Rough figures, taken from calculations and perturbed at random.

For reference, the approximate r²SCAN segregation energy per defect for the second structural variant of the Σ9(114) boundary in tungsten with one chlorine atom occupying interstice 2 and another replacing the host atom at the loosely packed site is -3.01 eV.
The predicted segregation energy per defect for the Cu Σ9(221) grain boundary with C at interstitial site 3 (2× supercell), using approximate r²SCAN, is about -0.7 eV.
Q: What is the approximate HSE06 (Ansatz, on a learned potential's structure, coarse mesh) segregation energy per defect for a Σ3(112) boundary in tungsten (3-fold cell) with F segregated to interstitial site 1, Si to interstitial site 3 and S to the tight substitutional site? A: about -0.37 eV.
Approximate r2SCAN (VASP, on a learned potential's structure, cutoff ev: 450, mesh ang: 45) predicts the segregation energy per defect for a Σ9(114) grain boundary in Cu with S for its roomy atom to be about 0.1 eV.
For a Σ5(310) grain boundary in Cu with S in hole 1, the approximate r2SCAN (Ansatz, on a learned potential's structure, coarse mesh) segregation energy per defect is -0.74 eV.
Q: What is the approximate r2SCAN (VASP, on a learned potential's structure, cutoff ev: 450, mesh ang: 32, semicore: True) segregation energy per defect for the Ru(11-24) GB with N_i at site 2? A: -1.15 eV.
The predicted segregation energy per defect for a Σ3(111) grain boundary in Co with C for its tight atom, in a 4-fold cell, using approximate r2SCAN (VASP, cutoff ev: 450, mesh ang: 32), is about 0.64 eV.
For a (31-40) ruthenium grain boundary with oxygen atoms occupying interstices 1 and 2, the approximate r2SCAN (Ansatz, on a learned potential's structure, mesh ang: 32) segregation energy per defect is -1.6 eV.
With exchange and correlation described by approximate r2SCAN (VASP, cutoff ev: 450, mesh ang: 32), the segregation energy per defect for a Σ11(113) grain boundary in Co with O in hole 1 is -0.44 eV.
Turning to the carbon-decorated Σ11(113) boundary in copper (interstitial site no. 1, supercell of 2 base cells), the approximate r2SCAN (VASP, on a learned potential's structure, coarse mesh) segregation energy per defect amounts to about -1.18 eV.
